Estimates, from a fitted model

-- ML-estimated elastic constant C44 of Fe0.2Sb1.8O4 is 63 GPa
Keep in mind that the ML-estimated Debye temperature of GdAgTe2 (P-421m) is 231 kelvin.
At ambient conditions the ML-estimated enthalpy of formation ΔH_f of Cd2Ge is 0.00 eV/at..
Fe2.98Cl3.4O0.6 displays an ML-estimated shear modulus of 13 GPa.
The ML-estimated modulus of compression of Ba2ZnS2Br2O6 is usually quoted as 42.7 GPa.
Using Cs8Pr2Hf9Hg3S28? Its ML-estimated fundamental band gap is 1.81 eV.
fwiw the ML-estimated band gap of CdB2H7.7F0.3 is 5.68 electronvolts
Recall that the ML-estimated bandgap of CaYSi4N7 is 4.1 eV.
ML-estimated bulk modulus of NaSr2Sn3HO9 at 300 K: 116 GPa
AgSeO3F exhibits an ML-estimated band gap of 2.6 eV.
Importantly, the ML-estimated volume per atom V₀ of Ba3As3BrO10 is 18.29 Å³.
The ML-estimated highest Γ-point phonon frequency of GdCoO3 (room temperature) is 673 wavenumbers.
Worth remembering: PrGaO4 has an ML-estimated maximum zone-centre phonon frequency of 843 cm⁻¹.
The ML-estimated ΔH_f of MnCdO3 [Pnma], for what it's worth, is -1.68 eV per atom.
Yes — the room-temperature ML-estimated volume per atom of Ce2VAgS5 is 20.5 Å³.
The room-temperature ML-estimated band gap of InSb0.2P0.8 comes to 0.92 electronvolts.